Surrogate-model predictions

Q: What does estimated r2SCAN+rVV10 give for cubic LaMg(111)/cubic SiC2N4(111) (remark: this method failed a lab check: work of separation)?
A: The ideal work of separation is 1.8 J/m^2.

Q: What does estimated r2SCAN+rVV10 give for L12 ThRh3(111)/body-centered tetragonal In(101)?
A: The ideal work of separation is 2.8 J/m^2.

Q: What does estimated r2SCAN+rVV10 give for C2/m Ni3Sn4(001) on Fm-3m Rb2Te(111) (remark: this method failed a lab check: work of separation)?
A: The ideal work of separation is 0.3 J/m^2.

Task: estimate the estimated r2SCAN+rVV10 result for the Fe(110)/MnP-type PdSi(111) interface (remark: this method has passed no lab check, and failed one on pairs that react).
Answer: ideal work of separation 3.7 J/m^2

Q: What does estimated r2SCAN+rVV10 give for P4/mbm Mo3B2(201) on Pa-3 PdAs2(110)?
A: The ideal work of separation is 2.9 J/m^2.

Task: estimate the estimated r2SCAN+rVV10 result for hexagonal La(0001)/fcc Ni(111).
Answer: ideal work of separation 3.6 J/m^2

Q: What does estimated r2SCAN+rVV10 give for the Sc(0001)/Ti-terminated 211 MAX-type Ti2SC(0001) interface (remark: this method has passed no lab check, and failed one on pairs that react)?
A: The ideal work of separation is 3.4 J/m^2.

Task: estimate the estimated r2SCAN+rVV10 result for the Cr(110)/scheelite-type CaWO4(001) interface (remark: this method failed a lab check: a work of adhesion's change between two substrates).
Answer: ideal work of separation 1.7 J/m^2

Q: What does estimated r2SCAN+rVV10 give for rhombohedral InBO3(10-14)/cubic PbTe(111)?
A: The ideal work of separation is 0.5 J/m^2.

Task: estimate the estimated r2SCAN+rVV10 result for Fm-3m AgCl(110) on F-43m ScNiBi(110).
Answer: ideal work of separation 1.5 J/m^2

Task: estimate the estimated r2SCAN+rVV10 result for tetragonal Zr5Te4(100)/orthorhombic LaGaO3(100) (remark: this method failed a lab check: work of separation).
Answer: ideal work of separation 1 J/m^2

Task: estimate the estimated r2SCAN+rVV10 result for antiperovskite Ti3AlN(110)/cubic AlAs(100) (remark: this method failed a lab check: work of separation).
Answer: ideal work of separation 3.3 J/m^2